monolayer ZrSe2 on IrTe2 was studied in ML-r2SCAN+rVV10, where its unrelaxed work of separation equals 0.30 J/m².